Machine-learning estimates, not calculations

α-quartz SiO2 [P3221], vacancy of Si next to interstitial H; ML-HSE06 (remark: shallow levels aren't counted); (+/0) charge transition level above the VBM: 2.2 eV
cassiterite (tin dioxide), complex of an Al substitutional on Sn and F in an interstitial position (Al_Sn–F_i); ML-predicted HSE06 (remark: shallow levels aren't counted); (0/−) charge transition level above the VBM: 1.13 eV
alpha-alumina [R-3c, rhombohedral], complex of a Ba substitutional on Al and a Ca substitutional on Al (Ba_Al–Ca_Al); estimated HSE06 (remark: shallow levels aren't counted); (+/0) charge transition level above the VBM: 0.98 eV
diamond cubic silicon [Fd-3m, cubic], complex of a substitutional Al dopant and a substitutional Pd dopant (Al_Si–Pd_Si); ML-estimated HSE06 (remark: shallow levels aren't counted); (0/−) charge transition level above the VBM: 0.69 eV
alpha-quartz GeO2 [P3121], Te on O's site next to Y on Ge's site; surrogate HSE06 (remark: shallow levels aren't counted); (4+/3+) charge transition level above the VBM: 0.37 eV
4H-silicon carbide, complex of a Sc substitutional on C and Li in an interstitial position (Sc_C–Li_i); surrogate HSE06 (remark: shallow levels aren't counted); (3+/2+) charge transition level above the VBM: 0.07 eV
bixbyite In2O3 [Ia-3], Mn on In's site next to interstitial Fe; estimated HSE06 (remark: shallow levels aren't counted); (3+/2+) charge transition level above the VBM: 0.74 eV
diamond (carbon), B–vacancy pair (B_C–V_C); ML-predicted HSE06 (remark: shallow levels aren't counted); (0/−) charge transition level above the VBM: 1.56 eV